Machine-learning estimates, not calculations

## HfO2 (Pca21), Al on Hf's site next to interstitial Na
ML-predicted HSE results
binding energy (positive if they attract) (between neutral defects): 5.58 eV